These calculated values have been blurred a little, so none is exact

## HfO2, +4 state of the interstitial Ti atom, polar orthorhombic
approximate HSE06 results
migration enthalpy (along [0 0 1]): 3.01 eV